Properties predicted by machine learning for known or invented materials (not calculations)

We ran ML-r²SCAN with HSE06 band edges on CuS₂ on a GaAs(001) substrate (remark: this method failed a lab check) and found that its electron barrier is 0.66 eV.
When Zn3TeO6 (P21) (at 300 K) is calculated with ML-r²SCAN, the isotopically pure lattice thermal conductivity is 2.73 W/(m K).
When the (100) face of trilead bis(orthophosphate) (P2₁/c) is calculated with ML-r²SCAN, the ionization potential is 5.87 eV.
We ran ML-r²SCAN on ZnCuRbS₂ (Cmme) and found that its formation energy is -0.92 eV/atom.